Approximate values from a learned model for possibly hypothetical materials (not first-principles results):

[an ML model of the study of adsorption in HSE06 (starting from r²SCAN+rVV10's structures)] Bi4NiS7 (space group C2/m), (60-1) surface: HSE06 ΔE_ads(C) = 4.28 eV
[ML-BEEF-vdW, on RPBE's structures] Ca3Sc9Ta2Zn6Fe16 (space group P-6m2), (0001) surface: ΔE_ads of N* (DFT, BEEF-vdW) = -1.71 eV
[an ML model of the study of adsorption in HSE06 (starting from r²SCAN's structures)] Cu6Ni6Hf(010) surface (space group Immm, orthorhombic): HSE06 ΔE_ads(H) = -0.83 eV
[ML-RPBE] SnFeMn(130) surface (space group Cmcm, orthorhombic): RPBE ΔE_ads(*O) = -0.58 eV
[an ML model of the study of adsorption in HSE06 (starting from r²SCAN+rVV10's structures)] ordered CdSn0.5Ge0.5P2(100) surface (space group I-4, tetragonal): adsorption energy E_ads of CO calculated with the HSE06 hybrid functional = -0.38 eV
[ML-RPBE] ZnPt2Ge (space group Cmcm), (130) surface: RPBE ΔE_ads(*S) = -0.52 eV
[an ML model of the study of adsorption in HSE06+D4 (starting from r²SCAN's structures)] Cu2S3O12(20-1) surface (space group C2/c, monoclinic): energy of adsorption of hydrogen from D4-corrected HSE06 = -2.13 eV
[ML-RPBE] W4ScC5(11-20) surface (space group P63/mmc, hexagonal): RPBE ΔE_ads(*C) = 1.23 eV
[ML-RPBE] CoV3Br8(100) surface (space group C2/m, monoclinic): RPBE ΔE_ads(*N) = 1.40 eV
[ML-r2SCAN meta-GGA] InLiSe2(110) surface (space group I-42d, tetragonal): E_ads(C) from r2SCAN = 4.78 eV
[ML-RPBE] Gd3AsTe2(0001) surface (space group R-3m, rhombohedral): RPBE ΔE_ads(*O) = -2.37 eV
[an ML model of the study of adsorption in HSE06 (starting from r²SCAN's structures)] Rh6GaP (space group P4/mmm), (112) surface: HSE06 ΔE_ads(Cl) = -1.01 eV
[ML-r2SCAN meta-GGA] RuTa2Zr2(213) surface (space group I4/mmm, tetragonal): r²SCAN adsorption energy of OH = -2.48 eV
[ML-BEEF-vdW, on RPBE's structures] SnZn3Cu2Rh2(100) surface (space group P-4m2, tetragonal): ΔE_ads of H* (DFT, BEEF-vdW) = -0.23 eV
[an ML model of the study of adsorption in HSE06+D4 (starting from r²SCAN+rVV10's structures)] Ag5Hg2 (space group R-3m), (0001) surface: CO adsorption energy (HSE06+D4) = -0.15 eV
[ML-RPBE] CrGe2(001) surface (space group C2/m, monoclinic): RPBE ΔE_ads(*O) = 0.45 eV
[an ML model of the study of adsorption in HSE06 (starting from r²SCAN+rVV10's structures)] Pt2LaGe(11-20) surface (space group P63/mmc, hexagonal): HSE06 ΔE_ads(H) = -0.58 eV
[an ML model of the study of adsorption in HSE06 (starting from r²SCAN's structures)] VPdSb2 (space group P-3m1), (10-10) surface: HSE06 ΔE_ads(H) = -0.19 eV
[ML-r2SCAN meta-GGA] Ni6FeAs(001) surface (space group P4/mmm, tetragonal): r²SCAN adsorption energy of OOH = 3.16 eV
[ML-BEEF-vdW, on RPBE's structures] ZrV2Au (space group P4/nmm), (001) surface: ΔE_ads of H* (DFT, BEEF-vdW) = -0.04 eV
[ML-r2SCAN meta-GGA] Ga2Y6S3O21(100) surface (space group Cmc21, orthorhombic): E_ads(H) from r2SCAN = 0.40 eV
[ML-r2SCAN meta-GGA] Cu6OsRu4O18 (space group P-6m2), (0001) surface: E_ads(S) from r2SCAN = -0.02 eV
[ML-RPBE] Hf4CN3(131) surface (space group Cmmm, orthorhombic): RPBE ΔE_ads(*C) = 2.65 eV
[ML-RPBE] Re3WN(11-21) surface (space group P-62m, hexagonal): CO adsorption energy (RPBE) = -1.98 eV